Machine-learning estimates, not calculations

Calculations on a N–La defect pair (N_i–La_W) in 2H-tungsten diselenide with ML-estimated HSE06 (remark: shallow levels aren't counted) yield a trap level E_t − E_v (+2/+1) of 0.05 eV.

With ML-HSE06, we obtain for Cd_i diffusion in wurtzite aluminum nitride (q = +2) a migration barrier of 0.97 eV.

Calculations on a Li–Li defect pair (Li_i–Li_Al) in α-alumina in R-3c, rhombohedral with estimated HSE06 yield an E_bind (Fermi level at the valence band maximum, isolated defects minus complex) of 0.06 eV.

With ML-estimated HSE06, we obtain for Hf on Ga's site next to interstitial Be in wurtzite GaN in P63mc an E_bind (neutral defects, isolated defects minus complex) of -0.18 eV.

Calculations on Se_i diffusion in α-quartz silica (q = 0) with ML-HSE06 yield a migration barrier of 0.75 eV.

With surrogate HSE06, we obtain for Au_i diffusion in zincblende aluminum arsenide (q = +1) a migration barrier of 0.42 eV.

Calculations on La on C's site next to interstitial vanadium (V, which isn't a vacancy) in C in Fd-3m with ML-predicted HSE06 (remark: shallow levels aren't counted) yield a trap level E_t − E_v (+2/+1) of 1.01 eV.

With ML-HSE06, we obtain for a H–Na defect pair (H_i–Na_Ge) in rutile germanium dioxide an E_bind (Na_Ge^{•} + H_i^{•} ⇌ (Na_Ge-H_i)^{••}, isolated defects minus complex) of 0.57 eV.

Calculations on a Co–vacancy defect pair (Co_i–V_As) in zincblende gallium arsenide with estimated HSE06 (remark: shallow levels aren't counted) yield a trap level E_t − E_v (+2/0) of 0.36 eV.

Calculations on In on Ga's site next to Mo on Ga's site in β-Ga2O3 in C2/m with ML-HSE06 yield an E_bind (In_Ga^{×} + Mo_Ga^{••} ⇌ (In_Ga-Mo_Ga)^{••}, isolated defects minus complex) of -0.03 eV.

Calculations on a Mg–Li defect pair (Mg_In–Li_In) in zincblende indium phosphide with ML-predicted HSE06 yield an E_bind (Li_In^{×} + Mg_In′ + h⁺ ⇌ (Li_In-Mg_In)^{×}, isolated defects minus complex) of 0.36 eV.

With ML-estimated r2SCAN, we obtain for Ar_i diffusion in wurtzite zinc oxide (q = 0) a migration barrier of 0.75 eV.

Calculations on N on O's site next to Y on Sn's site in alpha-SnO in P4/nmm with ML-estimated HSE06 yield an E_bind (neutral defects, isolated defects minus complex) of 0.94 eV.

Calculations on a H–Cu defect pair (H_i–Cu_i) in bromellite (beryllium oxide) with surrogate HSE06 (remark: shallow levels aren't counted) yield a trap level E_t − E_v (+3/+2) of 1.97 eV.

Calculations on a vacancy of Zn next to interstitial Na in ZnTe in F-43m with ML-predicted HSE06 yield an E_bind (V_Zn^{×} + Na_i^{•} ⇌ (V_Zn-Na_i)^{•}, isolated defects minus complex) of 0.35 eV.

With ML-estimated HSE06, we obtain for Zn on La's site next to interstitial N in hexagonal La2O3 in P-3m1 an E_bind (Zn_La′ + N_i^{×} ⇌ (Zn_La-N_i)′, isolated defects minus complex) of 0.6 eV.

Calculations on Bi on Ge's site next to Te on Ge's site in diamond-cubic Ge in Fd-3m with surrogate HSE06 yield an E_bind (neutral defects, isolated defects minus complex) of 0.33 eV.

With estimated HSE06, we obtain for a vacancy–As defect pair (V_Zn–As_S) in zincblende zinc sulfide (remark: shallow levels aren't counted) a trap level E_t − E_v (-2/-3) of 2.59 eV.

With ML-HSE06, we obtain for a H–Cu defect pair (H_i–Cu_i) in diamond cubic silicon (remark: shallow levels aren't counted) a trap level E_t − E_v (+2/0) of 0.04 eV.

With estimated HSE06, we obtain for a Re–Ga defect pair (Re_In–Ga_In) in bixbyite indium oxide (remark: shallow levels aren't counted) a trap level E_t − E_v (+2/+1) of 2.32 eV.

With surrogate r2SCAN, we obtain for the C–vacancy pair moving on the O sublattice in monoclinic zirconia (q = -2) a migration barrier of 2.98 eV.

Calculations on a Sr–Sc defect pair (Sr_Ga–Sc_Ga) in zincblende gallium antimonide with surrogate HSE06 (remark: shallow levels aren't counted) yield a trap level E_t − E_v (0/-1) of 0.04 eV.

Calculations on a Mg–Li defect pair (Mg_Zn–Li_Ga) in IGZO in P2/m, monoclinic (ordered alloy structure) with surrogate HSE06 yield an E_bind (neutral defects, isolated defects minus complex) of 0.06 eV.

With ML-predicted HSE06, we obtain for a Mn–Nb defect pair (Mn_i–Nb_Cd) in zincblende cadmium telluride in F-43m, cubic an E_bind (Fermi level at the valence band maximum, isolated defects minus complex) of -0.46 eV.